Surrogate-model predictions for real and hypothetical materials (not first-principles results):

- melt-quenched amorphous Al20.6Ba20.6B5.6O39.9N13.3: ML-r2SCAN+rVV10 (remark: a learned potential made the glass) density 4.36 g/cm³
- TlAgBi2Se4 (R-3m): ML-r2SCAN+rVV10 shear modulus 20.7 GPa
- MnGa2Se2S2 (P1): ML-r²SCAN electronic permittivity 5.92
- Pb2ZrTiO6(110) [perovskite (100)] covered by K2SiF6(111): ML-r2SCAN+rVV10 with HSE06 band edges valence offset (film less substrate) -4.93 eV
- ZnSe(001)–LuB2 interface: ML-r2SCAN with HSE06 band edges (remark: this method failed a lab check) electron barrier 0.60 eV
- BiPO4 (P2_1/c), Sn-on-Bi substitution (SnBi), in the growth environment that most promotes this defect: ML-r2SCAN with HSE06 band edges (remark: further charges may be stable) formation energy with Fermi level in mid gap 1.23 eV
- Li8Ba3Sr3Si4N12 (P2): ML-r²SCAN electronic permittivity by r2SCAN 5.02
- a-WAlNi (atomic ratio W:Al:Ni = 45:38:17): ML-r²SCAN (remark: a learned potential made the glass) density 11.65 g/cm³